Rough figures, taken from calculations and perturbed at random.

System: MgAl2Se4 on WS2; functional: approximate r2SCAN+rVV10 with HSE06 band edges; electron barrier from WS2 into MgAl2Se4: 0.38 eV.
We report the approximate r2SCAN+rVV10 with HSE06 band edges electron barrier from In2Se3-tet into ZrSe2 for a ZrSe2/In2Se3-tet heterobilayer as about -0.22 eV.
The approximate r2SCAN+rVV10 with HSE06 band edges result for the electron barrier from HfNI into MgAl2S4 of MgAl2S4 on HfNI is about 0.35 eV.
If you need the electron barrier from MoSe2 into HfSe2 for a HfSe2/MoSe2 heterobilayer, approximate r2SCAN+rVV10 with HSE06 band edges gives about -0.4 eV.
Next is a Sb2Te3/WSSe heterobilayer, where approximate r2SCAN+rVV10 with HSE06 band edges puts the electron barrier from WSSe into Sb2Te3 at about -1.06 eV.
For a BN/LaOBr heterobilayer, approximate r2SCAN+rVV10 with HSE06 band edges gives the electron barrier from LaOBr into BN as about 1.09 eV.
Our approximate r2SCAN+rVV10 with HSE06 band edges estimate of the electron barrier from MoTe2 into ZrSe2 for a ZrSe2/MoTe2 heterobilayer is about -1.4 eV.
With exchange and correlation described by approximate r2SCAN+rVV10 with HSE06 band edges, the electron barrier from PbFI into HfS2 for HfS2 on PbFI is -1.0 eV.
Result for a TiNBr/ZnPS3 heterobilayer, approximate r2SCAN+rVV10 with HSE06 band edges level, electron barrier from ZnPS3 into TiNBr: -2.04 eV.
For a system consisting of BiITe on WSeS, the approximate r2SCAN+rVV10 with HSE06 band edges electron barrier from WSeS into BiITe is 0.29 eV.
The entry for GeS on PtSTe records the approximate r2SCAN+rVV10 with HSE06 band edges electron barrier from PtSTe into GeS as about 0.85 eV.
Density functional theory with approximate r2SCAN+rVV10 with HSE06 band edges puts the electron barrier from HfSe2 into LaOCl for a LaOCl/HfSe2 heterobilayer at 2.28 eV.
